Estimates for ideal, clean interfaces

1. orthorhombic WTe2(001)/rhombohedral RbHoS2(0001) interface: ML-predicted r²SCAN+rVV10 (remark: this method failed a lab check: work of separation) work of separation 0.22 J m-2
2. Hf(0001) on Mo-ended SrMoO3(001) (cubic perovskite structure): ML-predicted r²SCAN+rVV10 (remark: this method has passed no lab check, and failed one on pairs that react) work of separation 3.79 J m-2
3. rhombohedral CuGaO2(01-12)/tetragonal Ba3In2O6(001) interface: ML-predicted r²SCAN+rVV10 work of separation 1.06 J m-2
4. tetragonal YB4(100)/cubic BaZrO3(100) interface: ML-predicted r²SCAN+rVV10 (remark: this method failed a lab check: work of separation) work of separation 2 J m-2
5. orthorhombic CaAg(010)/cubic PbTe(100) interface: ML-predicted r²SCAN+rVV10 (remark: this method failed a lab check: work of separation) work of separation 1 J m-2
6. CaF2-type NiSi2(110)/hexagonal TaB2(10-11) interface: ML-predicted r²SCAN+rVV10 work of separation 2.3 J m-2
7. Pm-3m Fe4N(111) on Pnma SrZnO2(001): ML-predicted r²SCAN+rVV10 (remark: this method failed a lab check: work of separation) work of separation 2.2 J m-2
8. TiAl3-type NbGa3(001)/body-centered cubic K(111) interface: ML-predicted r²SCAN+rVV10 work of separation 1.05 J m-2